## monoclinic Hg2MgS3 (Cc)
ML-r2SCAN+rVV10 and r2SCAN results
largest clamped film e31f: 0.68 C/m²

## Pu4Cl5F4 (P-31m)
ML-r2SCAN results
magnon bandwidth: 29 meV

## orthorhombic La3MgAg (Cmcm)
ML-r2SCAN results
interband ε2 (2 eV): 18.5

## orthorhombic Yb3AuC (Cmcm)
ML-r2SCAN results
elastic constant (C33): 101 GPa

## BiCuCdTe3 (P212121)
ML-r2SCAN shifted to the HSE06 gap + SOC results
refractive index at 589 nm: 4.08

## Cd2RhZrSe6 (P21/c)
ML-r2SCAN results
vibrational free energy (50 K): 24.1 meV/atom

## tetragonal MgCd3S4 (I-42m)
ML-r2SCAN results
total infrared intensity: 2364 km/mol

## cubic Ca3Rh2Ti3O12 (Ia-3d)
ML-r2SCAN+U results
Debye temperature of the mean phonon frequency: 720 K

## monoclinic InGaSiAg10Se10 (Pc)
ML-r2SCAN results
predicted gap slope with log volume: -1.28 eV

## orthorhombic HfZr3Ga2 (Fmm2)
ML-r2SCAN results
elastic constant (C33): 201 GPa

## tetragonal ZrNi2Ga2 (P4/nmm)
ML-r2SCAN results
largest spin moment within a sphere: 0.33 μB

## triclinic Pr2Sn9TeSe10 (P1)
ML-r2SCAN results
hydrostatic bulk modulus: 31 GPa

## monoclinic Y2AuGa2 (C2/m)
ML-r2SCAN results
width of hyperbolic range: 0.000 eV

## tetragonal Ni2PtAu2 (P4/mbm)
ML-r2SCAN results
absorption of a small sphere in water (700 to 1350 nm): 3.78 μm²/μm³

## orthorhombic NaTl2VCl5 (Immm)
ML-r2SCAN+U+rVV10 results
hole density of states mass: 14.7 m_e

## tetragonal Ti2Pd2GaBi (I-42d)
ML-r2SCAN shifted to the HSE06 gap results
refractive index at 589 nm (across c): 4.93

## orthorhombic InPd5Bi2 (Immm)
ML-r2SCAN results
density: 11.5 g/cm³

## MgZr2Pd9 (P4/mmm)
ML-r2SCAN results
interband ε2 (0.75 eV): 13.4

## Ni2V4MoO15 (P-1), (001) surface
ML-r2SCAN+U results
filled surface states above valence top: 0.193 eV

## tetragonal Ge5InP (P4/mmm)
ML-r2SCAN results
net magnetic moment: 0.000 μB/atom

## ZnCo2Ge7Pt6 (R-3)
ML-r2SCAN results
permittivity at 633 nm (ε1): 8.4

## monoclinic CaAc2Co2O7 (Cm)
ML-r2SCAN+U shifted to the HSE06 gap results
birefringence at long wavelengths: 0.139

## Ga2AsSe4 (P4/nnc)
ML-r2SCAN+rVV10 results
predicted gap slope with log volume: -0.18 eV

## monoclinic MnIn4Fe2Cu2C6N3 (C2)
ML-r2SCAN results
log moment slope with log volume: 1.02